Estimated by a model fitted to DFT

Compound & Method & Remark & Ideal work of separation [J/m²] \\
\hline
cubic BP(100)/cubic CdTe(100) interface & estimated r²SCAN+rVV10 & - & 1.6 \\
hexagonal Re(10-10)/cubic PmPo(100) interface & estimated r²SCAN+rVV10 & - & 2.5 \\
NaCl-type TbAs(100)/hexagonal Re(0001) interface & estimated r²SCAN+rVV10 & - & 2.5 \\
cubic PrH$_{2}$(110)/L12 ThRh$_{3}$(111) interface & estimated r²SCAN+rVV10 & - & 2.5 \\
NiAl(110) on top of rhenium trioxide-structured ReO$_{3}$(110) & estimated r²SCAN+rVV10 & this method has passed no lab check, and failed one on pairs that react & 1.2 \\
orthorhombic SrGd$_{2}$O$_{4}$(001)/orthorhombic YF$_{3}$(010) interface & estimated r²SCAN+rVV10 & - & 1.2 \\
P6/mmm TaB2(10-11) on R-3m ScAlCO(10-11) & estimated r²SCAN+rVV10 & this method failed a lab check: work of separation & 1.8 \\
orthorhombic Ag$_{3}$Sn(001)/hexagonal Zr(10-10) interface & estimated r²SCAN+rVV10 & - & 2.7 \\